Estimates, from a fitted model

Columns: ML-estimated energy of formation [eV/at.]; ML-estimated thermal conductivity [W/m·K]; ML-estimated volume per atom V₀ [Å³ per atom]; ML-estimated bulk modulus B [GPa]; ML-estimated Debye temperature θ_D [K]
TiN0.8232P0.1568: -1.7 24.3 10.43 257 770
ClGdS: -2.5 1.40 23.7 61 250
Li2CrH2O5: -1.7 2.79 11.15 28.1 390
SbSr: -1.1 1.82 36.1 38.0 210
F12Sb2Sn: -2.3 1.31 15.08 19.5 230
In2Si: 0.04 33.8 23.9 52 200
CsF4Y: -4.0 1.89 18.49 42.5 260
Zr0.0785Nb0.9025B2: -0.77 82 9.10 287 850
Mg3Y5 (P63/mcm): -0.12 7.4 29.2 42.8 260
Ba2InO7Zn3: -2.2 2.48 14.31 110 350
ZrGe: -0.9 16.2 18.64 130 420
Ca3Co2I14Rb4: -1.4 0.60 41.1 13.2 120
Pr10Sc7 (Aea2): -0.10 8.1 30.8 36.6 190
AlF5: -2.6 3.97 12.37 18.9 390
DyH3I2O8: -1.2 0.94 12.82 41.8 260
Zn3SiPd2: -0.48 34.6 14.41 138 320